Properties predicted by machine learning for known or invented materials.

We ran ML-HSE06 hybrid DFT on Dy6Si2GeO15 (Pnma) (remark: 4f levels left out) and found that its estimated band gap is 5.84 eV.
We ran ML-r2SCAN with HSE06 band edges on P vacancy in LiMgP (F-43m) (in the growth that favours it most) (remark: further charges may be stable) and found that its formation energy for EF in the middle of the band gap is 0.99 eV.
We ran ML-r2SCAN with HSE06 band edges on Li_Zn in kesterite-type Ag2ZnGeSe4 (remark: further charges may be stable) and found that its (0/-) charge transition level above the VBM is 0.04 eV.
When the (011) surface of indium tungsten nitride In2WN4 (Imma) (from the bulk band edges) is calculated with ML-r2SCAN meta-GGA, the ionisation energy is 4.90 eV.
We ran ML-r2SCAN+D3 on amorphous S0.51Ge0.3Ga0.1Te0.09 (remark: a learned potential made the glass) and found that its estimated bandgap energy with band tails omitted is 1.77 eV.
We ran ML-r2SCAN meta-GGA on intermetallic VAu9Bi2 (P4/mmm) and found that its ωp is 3.62 eV.
We ran ML-r2SCAN+U on CeVO4F (C2/m) and found that its G is 31.1 GPa.
We ran ML-r2SCAN+rVV10 on cubic ZnSe (110) grown on thortveitite-type In2Si2O7 (010) (remark: this method failed a lab check) and found that its work of separation is 1.02 J m⁻².